Estimates for ideal, clean interfaces

CoSn2(100) on β-W(111) by ML-predicted r2SCAN+rVV10 → work of interfacial separation 3.9 J/m²
Fm-3m CaO(100) on I41/a BaMoO4(001) by ML-predicted r2SCAN+rVV10 → work of interfacial separation 0.54 J/m²
P-31c Ti6O(10-10) on Fm-3m PaN(100) by ML-predicted r2SCAN+rVV10 → work of interfacial separation 3.88 J/m²
CoB(001) on ZrSiSe(001) by ML-predicted r2SCAN+rVV10 → work of interfacial separation 1.25 J/m²
Fe(110) coating on β-NaFeO2-type LiGaO2(100) by ML-predicted r2SCAN+rVV10 (remark: this method failed a lab check: a work of adhesion's change between two substrates) → work of separation (WoS) 2.04 J/m²
orthorhombic BaTiO3(100) on cubic SrZrO3(100) by ML-predicted r2SCAN+rVV10 → work of interfacial separation 3.13 J/m²
W5Si3(100) on TaB(010) by ML-predicted r2SCAN+rVV10 → work of interfacial separation 3.52 J/m²
HfSiS(001) on Li(110) by ML-predicted r2SCAN+rVV10 → work of interfacial separation 1.19 J/m²
Hf3AlN(001) on PdHg(101) by ML-predicted r2SCAN+rVV10 → work of interfacial separation 2.97 J/m²
Fd-3m Ge(110) on R-3m NaHF2(01-12) by ML-predicted r2SCAN+rVV10 → work of interfacial separation 0.27 J/m²
Mo2C(010) on MoSi2(110) by ML-predicted r2SCAN+rVV10 → work of interfacial separation 4.28 J/m²
NbIr(101) on Ta2Si(112) by ML-predicted r2SCAN+rVV10 → work of interfacial separation 4.84 J/m²
TmTl(111) on Ca2Sn(100) by ML-predicted r2SCAN+rVV10 (remark: this method failed a lab check: work of separation) → work of interfacial separation 1.47 J/m²
R-3m Y2C(10-14) on P63/mmc NbSe2(0001) by ML-predicted r2SCAN+rVV10 → work of interfacial separation 2 J/m²
Zr2Ni(211) on Ni2B(110) by ML-predicted r2SCAN+rVV10 → work of interfacial separation 4.8 J/m²
As2Te3(001) on RbHoS2(0001) by ML-predicted r2SCAN+rVV10 → work of interfacial separation 0.29 J/m²
Pd(001) on NbN(110) (rock salt structure) by ML-predicted r2SCAN+rVV10 (remark: this method has passed no lab check, and failed one on pairs that react) → work of separation (WoS) 3.59 J/m²
Fd-3m SrPd2(111) on P63/mmc Ti3Al(0001) by ML-predicted r2SCAN+rVV10 → work of interfacial separation 2.56 J/m²
MgTe(10-10) on ZrSe3(001) by ML-predicted r2SCAN+rVV10 → work of interfacial separation 0.23 J/m²
P-3m1 Sb2Te(0001) on Im-3m W(111) by ML-predicted r2SCAN+rVV10 → work of interfacial separation 2.96 J/m²
Immm V3B4(110) on P63/mmc MoTe2(0001) by ML-predicted r2SCAN+rVV10 (remark: this method failed a lab check: work of separation) → work of interfacial separation 0.94 J/m²
monoclinic Al2O3(100) on LiF(100) by ML-predicted r2SCAN+rVV10 → work of interfacial separation 1.29 J/m²
Pnma Pt3Ge2(100) on Fm-3m Pd(110) by ML-predicted r2SCAN+rVV10 → work of interfacial separation 3.65 J/m²
PdGa(111) on Cd(0001) by ML-predicted r2SCAN+rVV10 → work of interfacial separation 2.05 J/m²
Pm-3m HoTl(110) on F-43m LiAlGe(110) by ML-predicted r2SCAN+rVV10 (remark: this method failed a lab check: work of separation) → work of interfacial separation 1.53 J/m²
Pm-3m TiTc(100) on P4/nmm TaMoN(001) by ML-predicted r2SCAN+rVV10 → work of interfacial separation 4.93 J/m²
Fe3O4(111) on Cs2PtC2(10-10) by ML-predicted r2SCAN+rVV10 (remark: this method failed a lab check: work of separation) → work of interfacial separation 0.93 J/m²
Ti(0001) coating on molybdenum disilicide-type MoSi2(001) by ML-predicted r2SCAN+rVV10 (remark: this method has passed no lab check, and failed one on pairs that react) → work of separation (WoS) 4.63 J/m²
Ti2AlC(0001) on BaSi2O5(100) by ML-predicted r2SCAN+rVV10 (remark: this method failed a lab check: work of separation) → work of interfacial separation 0.44 J/m²
MnGa(001) on ε-GaSe(0001) by ML-predicted r2SCAN+rVV10 (remark: this method failed a lab check: work of separation) → work of interfacial separation 0.98 J/m²
V(111) on Pt2Te3(0001) by ML-predicted r2SCAN+rVV10 → work of interfacial separation 2.94 J/m²
TaB2(10-11) on SeO2(100) by ML-predicted r2SCAN+rVV10 (remark: this method failed a lab check: work of separation) → work of interfacial separation 0.84 J/m²